Surrogate-model predictions

rhombohedral Zr₃O(0001)/hexagonal TiB₂(0001) by ML-estimated r²SCAN+rVV10 → work of separation (WoS) 6.8 J/m2
orthorhombic FeB(001)/monoclinic TaAs₂(20-1) by ML-estimated r²SCAN+rVV10 → work of separation (WoS) 2.6 J/m2
tetragonal Ti₅Si₄(001)/tetragonal TaMoN(001) by ML-estimated r²SCAN+rVV10 → work of separation (WoS) 2.4 J/m2
Pnnm RuAs2(101) on R-3m CuRhO2(01-12) by ML-estimated r²SCAN+rVV10 → work of separation (WoS) 2 J/m2
P63/mmc NiSb(10-11) on I-42d MgSiAs2(101) by ML-estimated r²SCAN+rVV10 (remark: this method failed a lab check: work of separation) → work of separation (WoS) 1.6 J/m2
hexagonal Tb(10-11)/tetragonal TiAlN₂(001) [rock salt (100)] by ML-estimated r²SCAN+rVV10 → work of separation (WoS) 2.4 J/m2
V(110) bonded to N-terminated MoN(11−20) by ML-estimated r²SCAN+rVV10 (remark: this method has passed no lab check, and failed one on pairs that react) → interfacial cleavage energy 4.7 J/m2
cubic PtSn₂(110)/tetragonal Zr₂Ni(110) by ML-estimated r²SCAN+rVV10 → work of separation (WoS) 2.9 J/m2
cubic Co₂MnSn(111)/trigonal PtSe₂(0001) by ML-estimated r²SCAN+rVV10 → work of separation (WoS) 2 J/m2
cubic SrPd₂(110)/orthorhombic Hf₃AlN(001) by ML-estimated r²SCAN+rVV10 → work of separation (WoS) 3.1 J/m2
tetragonal Mo₂B(211)/cubic BaZrO₃(110) by ML-estimated r²SCAN+rVV10 (remark: this method failed a lab check: work of separation) → work of separation (WoS) 1.8 J/m2
hexagonal MoP(10-10)/hexagonal Ru₂B₃(10-12) by ML-estimated r²SCAN+rVV10 → work of separation (WoS) 3 J/m2